# Estimates from a network trained on simulations for possibly hypothetical materials (not calculations)

Formula & Space group & Theory & vF,rms [×10⁵ m/s] \\
\hline
rhombohedral CaTi₄Te₈ & R-3m & ML-r2SCAN meta-GGA & 2.46 \\
rhombohedral Y₈As₃PO₄ & R-3 & ML-r2SCAN meta-GGA & 4.19 \\
monoclinic CoNi₈Al₂ & C2/m & ML-r2SCAN meta-GGA & 2.87 \\
orthorhombic ZrNb₂C & Cmmm & ML-r2SCAN meta-GGA & 4.44 \\
tetragonal Ti₅Ru₄Au & P4/mmm & ML-r2SCAN meta-GGA & 3.83 \\
YMg8Rh4 & I4/mmm & ML-r2SCAN meta-GGA & 5.13 \\
MgIr4Si6 & I-42m & ML-r2SCAN meta-GGA & 6.44 \\
rhombohedral Hf₂VCr₃ & R-3m & ML-r2SCAN meta-GGA & 2.62 \\